Estimates from a network trained on simulations for materials that may not exist:

Within ML-r2SCAN, amorphous 77.3SiO₂·18.4Al₂O₃·4.3Y₂O₃ (remark: a learned potential made the glass) is found to have an estimated electronic gap counting tail states of 4.69 eV. amorphous As35Ge6Se55Te4 was studied in ML-HSE06 (remark: a learned potential made the glass), where its estimated bandgap without tail states equals 2.16 eV. amorphous Ga₆Sb₅₀Te₁₄Se₃₀ was studied in ML-r²SCAN+D3 (remark: a learned potential made the glass), where its estimated bandgap without tail states equals 1.12 eV. Within ML-HSE06, amorphous 57.5SiO₂·32CaO·10.5Al₂O₃ (remark: a learned potential made the glass) is found to have an estimated electronic gap counting tail states of 5.54 eV. amorphous 62.6SiO₂·34.9TiO₂·2.6Sc₂O₃ was studied in ML-r2SCAN (remark: a learned potential made the glass), where its estimated electronic gap counting tail states equals 3.32 eV. amorphous Si45Ce34Y21 oxide was studied in ML-HSE06 (remark: a learned potential made the glass), where its estimated electronic gap counting tail states equals 4.35 eV. amorphous Ge₁₂Sb₉Se₂₄S₅₅ was studied in ML-HSE06 (remark: a learned potential made the glass), where its estimated bandgap without tail states equals 2.45 eV. amorphous Si₀.₇₆Al₀.₂₁Y₀.₀₃O₁.₄₃₈N₀.₂₉₅ was studied in ML-HSE06 (remark: a learned potential made the glass), where its estimated electronic gap counting tail states equals 4.98 eV. amorphous 53.4SiO₂·25.3Al₂O₃·11.6Y₂O₃·9.6TiO₂ was studied in ML-r2SCAN (remark: a learned potential made the glass), where its estimated electronic gap counting tail states equals 3.44 eV. Within ML-r2SCAN, amorphous Al57Si23Y20 oxide (remark: a learned potential made the glass) is found to have an estimated electronic gap counting tail states of 4.42 eV. amorphous Sb57Al43 oxynitride with 34% N was studied in ML-r2SCAN (remark: a learned potential made the glass), where its estimated electronic gap counting tail states equals 2.14 eV. Within ML-HSE06, amorphous Si₁₁As₃₆Te₁₆Se₃₇ (remark: a learned potential made the glass) is found to have an estimated bandgap without tail states of 2.00 eV. amorphous 51.9SiO₂·23.5La₂O₃·24.7TiO₂ was studied in ML-HSE06 (remark: a learned potential made the glass), where its estimated electronic gap counting tail states equals 4.86 eV. amorphous As₂₇Te₆₈Se₅ was studied in ML-r²SCAN+D3 (remark: a learned potential made the glass), where its estimated bandgap without tail states equals 0.96 eV. Within ML-r2SCAN, amorphous 50Al₂O₃·42Ga₂O₃·8Sc₂O₃ (remark: a learned potential made the glass) is found to have an estimated electronic gap counting tail states of 3.65 eV. amorphous Si83Y17 oxynitride with 27% N was studied in ML-r2SCAN (remark: a learned potential made the glass), where its estimated electronic gap counting tail states equals 3.68 eV. Within ML-r²SCAN+D3, amorphous Sb₆Se₃₇S₅₇ (remark: a learned potential made the glass) is found to have an estimated bandgap without tail states of 1.82 eV. amorphous Si₀.₅₄La₀.₄₆O₁.₀₃₈N₀.₄₈₈ was studied in ML-HSE06 (remark: a learned potential made the glass), where its estimated electronic gap counting tail states equals 4.21 eV. amorphous Si₀.₄₄Sr₀.₂₉Y₀.₂₇O₀.₈₇₁N₀.₄₆₉ was studied in ML-HSE06 (remark: a learned potential made the glass), where its estimated electronic gap counting tail states equals 3.84 eV. Within ML-r2SCAN, amorphous Al80La7Sb8Y5 oxide (remark: a learned potential made the glass) is found to have an estimated electronic gap counting tail states of 3.73 eV. Within ML-HSE06, amorphous Si₂₇As₁₅Sb₈S₅₀ (remark: a learned potential made the glass) is found to have an estimated bandgap without tail states of 2.65 eV. Within ML-r2SCAN, amorphous Si62Al30Y8 oxynitride with 37% N (remark: a learned potential made the glass) is found to have an estimated electronic gap counting tail states of 3.51 eV. Within ML-r²SCAN+D3, amorphous As29Sb16Si13S37Se5 (remark: a learned potential made the glass) is found to have an estimated bandgap without tail states of 1.71 eV. amorphous 58SiO₂·35CaO·7SrO was studied in ML-r2SCAN (remark: a learned potential made the glass), where its estimated electronic gap counting tail states equals 4.40 eV.